Neural-network predictions for materials that may not exist (not calculations):

## SrPtSc2 (R-3m)
ML-r²SCAN results
−ε1/ε2 at 633 nm: 0.4

## Hf2NbGe2 (P4/mbm)
ML-r²SCAN results
−ε1/ε2 at 633 nm: 0.0

## Zn2Ni2Ag4Sn3Pt4 (Immm)
ML-r²SCAN results
−ε1/ε2 at 633 nm: 0.5

## Mo2YO3 (P-3m1)
ML-r²SCAN results
−ε1/ε2 at 633 nm: 0.2

## IrTa2Te3 (Immm)
ML-r2SCAN+rVV10 results
−ε1/ε2 at 633 nm: 0.0

## Mg6Ti8Al3Fe2Ni3Ir3 (Imm2)
ML-r²SCAN results
−ε1/ε2 at 633 nm: 0.0

## GaCuAgPd (Cm)
ML-r²SCAN results
−ε1/ε2 at 633 nm: 1.1

## EuGa (C2/m)
ML-r²SCAN results
−ε1/ε2 at 633 nm: 0.1

## LaAu3In4 (P4/mmm)
ML-r²SCAN results
−ε1/ε2 at 633 nm: 0.2

## Sr3Zn19Re4Mo6 (Imm2)
ML-r²SCAN results
−ε1/ε2 at 633 nm: 0.1

## LaErInGa6 (Fm-3m)
ML-r²SCAN results
−ε1/ε2 at 633 nm: 0.6

## Ba8Cu3Au3S2 (P4/m)
ML-r²SCAN results
−ε1/ε2 at 633 nm: 0.3